The numbers that follow are not calculations or measurements: all are machine-learned estimates of what the specified method would give. Some random noise has been added.

ML-predicted HSE06 pair dissociation energy (energy needed to split the neutral pair into isolated neutral defects) for substitutional Sb on the Se site and the Pd adatom on neighbouring sites in monolayer MoSe2: 2.0 eV.
Within ML-predicted r2SCAN, the interfacial work of separation (both surfaces relaxed, impurity retained by the one that binds it more strongly) for TaN-ended ε-Fe2N-type Ta2N(11-21) coated with In(101), with N at 13.7 atoms per nm² at the boundary (remark: not checked against measurements) comes to about 0.6 J/m2.
Within the ML-predicted HSE06 approximation, the pairwise binding energy for W at an interstitial site in the first coordination shell of one H atom in place of a host Si atom in silicon (remark: all defects neutral) takes the value 2.4 eV.
For Sb at a site normally held by Te paired with substitutional In on the Zn site at nearest-neighbour distance in ZnTe (F-43m), the ML-predicted HSE06 pairing energy (isolated neutral defects minus neutral pair, positive if bound) is about 2.02 eV.
